1. Au [Fm-3m], dilute Ba solute: ML-DFT (r2SCAN) enthalpy of solution from the pure element -0.27 eV
2. NiCuZn2 [No. 148]: ML-DFT (r2SCAN) plasma energy 6.72 eV
3. AlTc2Ti [No. 225]: ML-DFT (r2SCAN) bulk modulus K 211 GPa
4. zinc germanium diarsenide (ZnGeAs2) [No. 27], Zn vacancy diffusion, ion charge: 2, path: the easiest: ML-HSE06 on a learned potential's paths activation energy for migration 1.44 eV